Surrogate-model predictions for real and hypothetical materials (not simulated directly):

[ML-r²SCAN with HSE06 band edges] Mg5SeS4 [No. 139], zirconium dopant on a magnesium site, in the growth that favours it most (remark: further charges may be stable): formation energy with the Fermi level at midgap = -0.20 eV
[ML-r²SCAN with HSE06 band edges] Er2HfS5 [No. 62], phosphorus dopant on a sulfur site, in the growth that favours it most (remark: further charges may be stable): formation energy with the Fermi level at midgap = 1.27 eV
[an ML model of the study of a defect (r²SCAN, against HSE06's band edges)] CuSCN [P63mc], Bi on S's site (remark: further charges may be stable): E_form (mid-gap Fermi level, growth conditions favoring the defect) = 2.42 eV
[ML-r²SCAN with HSE06 band edges] Al2O3 [C2/m], Ni on Al's site, in the growth that favours it most (remark: further charges may be stable): formation energy with the Fermi level at midgap = 0.35 eV
[ML-r²SCAN with HSE06 band edges] CdGa4P4Se [No. 160], missing selenium atom, in the growth that favours it most (remark: further charges may be stable): formation energy with the Fermi level at midgap = 0.54 eV
[ML-r²SCAN with HSE06 band edges] KBi2CuS4 [No. 36], silicon dopant on a copper site, in the growth that favours it most (remark: further charges may be stable): formation energy with the Fermi level at midgap = 0.84 eV
[ML-r²SCAN with HSE06 band edges] PtAs2O6 [No. 53], bromine dopant on an oxygen site, in the growth that favours it most (remark: further charges may be stable): formation energy with the Fermi level at midgap = 2.49 eV
[ML-r²SCAN with HSE06 band edges] YMg4Bi3Cl4O8 [R-3m], Mg vacancy, in the growth that favours it most (remark: further charges may be stable): formation energy with the Fermi level at midgap = 1.96 eV